Output of a DFT surrogate for possibly hypothetical materials (not calculations).

With ML-r2SCAN+rVV10 with HSE06 band edges, we obtain for Pnma Ca2SiO4(010) on F-43m CdTe(100) a valence band discontinuity ΔE$_v$ (positive if higher in the film) of -2.38 eV.

Calculations on amorphous Cu81Ba19 oxide with ML-r2SCAN+rVV10 (remark: a learned potential made the glass) yield a volumetric mass density of 5.53 g/cc.

With ML-hybrid DFT (HSE06), we obtain for a Sc self-interstitial ($\mathrm{Sc_{i}}$) in Ho$_3$ScO$_6$ in Cmc2$_1$, orthorhombic (remark: further charges may be stable; 4f levels left out) a (0/+) CTL above the VBM of 4.82 eV.

Calculations on Sr$_2$Zr$_4$Al$_5$Ga$_3$Pd in I222, orthorhombic with ML-DFT (r2SCAN) yield a ΔE$_f$ of -0.56 eV atom⁻¹.

Calculations on Ba3Lu2MoO9 in P-3m1 (at 300 K) with ML-DFT (r2SCAN) yield an isotope-pure lattice thermal conductivity (LTC) of 3.23 W/mK.

Calculations on a S-for-O substitution (SO) in KCo(HCO$_2$)$_3$ in P6$_3$22, hexagonal with ML-r2SCAN with HSE06 band edges (remark: further charges may be stable) yield a (0/+) CTL above the VBM of 0.72 eV.

Calculations on a dilute Ti impurity in bcc Nb with ML-DFT (r2SCAN) yield a ΔH$_{sol}$ (elemental solute reference) of 0.20 eV.

With ML-DFT (r2SCAN), we obtain for a CaAg$_2$Ga$_2$(10$\bar{1}$0) slab in P6$_3$mc, hexagonal an E$_{surf}$ of 0.93 J/m2.

With ML-DFT (r2SCAN), we obtain for the (213) surface of Y2Sc2BiP in I4mm an E$_{vac}$ − E$_F$ of 3.18 eV.

With ML-DFT (r2SCAN), we obtain for the Nd_Sc + Sc_Nd antisite pair in NdScAu in I4/mmm, tetragonal (charge: 0) a formation energy of a close antisite pair of 0.72 eV.

With ML-HSE06 on a learned potential's paths, we obtain for Mn migration by the vacancy mechanism in K2MnAs in Cmcm (charge: 1, path: the easiest) a migration energy of 1.03 eV.

Calculations on Ru$_2$Si on a 4H-SiC (000$\bar{1}$) substrate with ML-DFT (r2SCAN) yield an interface energy of 1.46 J/m2.